Q: What does ML-r2SCAN+rVV10 give for single-layer tin selenide on a platinum(111) electrode?
A: The unrelaxed work of separation is 1.91 J/m².